ML-r²SCAN+rVV10 predicts that Ag2H4WC12S2O3 (P-1) has an elastic modulus c44 of 8.3 GPa.

ML-r²SCAN predicts that Mg5TiPd6 (Cmmm) has an elastic modulus c44 of 62.0 GPa.

ML-r²SCAN predicts that Zr15Nb4Al9ZnC9 (P-6m2) has an elastic modulus c44 of 97.4 GPa.

ML-r²SCAN predicts that Tm5Sb2O12 (C2/m) has an elastic modulus c44 of 73.9 GPa.

ML-r²SCAN gives Ca4Al (C2/m) an elastic modulus c44 of 16.5 GPa.

ML-r²SCAN gives Ca3Ga2 (Cmcm) an elastic modulus c44 of 24.1 GPa.

ML-r²SCAN gives ScRe5Al4 (P4/mmm) an elastic modulus c44 of 120.7 GPa.

ML-r²SCAN predicts that Ti4Zn2Si4Bi2N3 (P2) has an elastic modulus c44 of 29.2 GPa.